Properties predicted by machine learning for materials that may not exist (not simulated directly)

With ML-r²SCAN+rVV10 with HSE06 band edges, we obtain for the Ru (0001)/MoSi2N4 monolayer junction (remark: this method failed a lab check) an n-type SBH of 0.35 eV.
Calculations on the Pt (111)/SnO monolayer junction with ML-r²SCAN+rVV10 with HSE06 band edges (remark: this method failed a lab check) yield an n-type SBH of 1.79 eV.
Calculations on the Cu (111)/HfSe2 monolayer junction with ML-r²SCAN+rVV10 with HSE06 band edges (remark: this method failed a lab check) yield an n-type SBH of 0.17 eV.
Calculations on monolayer GaSe on CuZn(110) with ML-r²SCAN+rVV10 with HSE06 band edges (remark: this method failed a lab check) yield an n-type SBH of 0.97 eV.
Calculations on the Tl (0001)/SnSe2 monolayer junction with ML-r²SCAN+rVV10 with HSE06 band edges (remark: this method failed a lab check) yield an n-type SBH of 0.04 eV.
Calculations on the Td-WTe2/SnS2 monolayer junction with ML-r²SCAN+rVV10 with HSE06 band edges (remark: this method failed a lab check) yield an n-type SBH of 0.26 eV.
Calculations on the Mg (0001)/HfS2 monolayer junction with ML-r²SCAN+rVV10 with HSE06 band edges (remark: this method failed a lab check) yield an n-type SBH of 0.26 eV.
With ML-r²SCAN+rVV10 with HSE06 band edges, we obtain for the RuAl (110)/PtSe2 monolayer junction (remark: this method failed a lab check) an n-type SBH of 1.11 eV.
Calculations on the Cd (10-10)/BiOI monolayer junction with ML-r²SCAN+rVV10 with HSE06 band edges (remark: this method failed a lab check) yield an n-type SBH of -0.42 eV.
Calculations on the 1T-TaSe2/GaS monolayer junction with ML-r²SCAN+rVV10 with HSE06 band edges (remark: this method failed a lab check) yield an n-type SBH of 1.41 eV.
Calculations on the NbN (100)/arsenene monolayer junction with ML-r²SCAN+rVV10 with HSE06 band edges (remark: this method failed a lab check) yield an n-type SBH of 0.34 eV.
With ML-r²SCAN+rVV10 with HSE06 band edges, we obtain for the TiN (100)/MoS2 monolayer junction (remark: this method failed a lab check) an n-type SBH of 0.13 eV.